Properties predicted by machine learning for possibly hypothetical materials (not simulated directly)

## InBe10N4H4S4Cl2 (space group P-1, no. 2)
ML-HSE06 hybrid DFT results
predicted least direct gap: 3.7 eV